Estimates, from a fitted model

ML-estimated band gap [eV]
Zn₀.₇₂Hg₀.₂₈Se, 1.41
MoTe₀.₃Se₁.₇, 1.45
Cs6InAs2.9P0.1, 0.77
Sr2SnPtO6, 2.48
Cs₃NbS₄, 3.29
Sr₀.₉₈La₀.₀₂SnO₃, 4.39
BiTe3, 0.16
AgIn₀.₉₅Al₀.₀₅Se₂, 1.36
Er₂Sn₁.₈Ta₀.₂O₇, 4.85
Zn₀.₉₄Cd₀.₀₆Te, 2.22
Sr₂Sb₁.₆B₀.₄S₃O₂, 2.27
RbMnVO₄, 2.02
BiPbO₂F, 2.76
SrZr(GeO₃)₃, 5.16
VCoS₂, 0.22
ZnSiAg₂Se₄, 2.36
Ba₃ZnN₂O, 1.37
KHo₂Br₇, 5.00
Nd4GaSbSe9, 1.54
Sr3Fe2Cl1.25O5F0.75, 2.24
Na₂CdSi₂S₆, 3.26
Ba₂SiS₂Te₂, 2.42
K2Pr2Y2Si2Se11, 2.28
Ba₂NdTaO₆, 4.36